Estimates from a network trained on simulations for materials that may not exist (not simulated directly).

ML-r2SCAN meta-GGA run on cubic cobalt platinum silicide (Co₇PtSi₁₆) in Fm3̄m, cubic finished: energy of cohesion = 5.16 eV per atom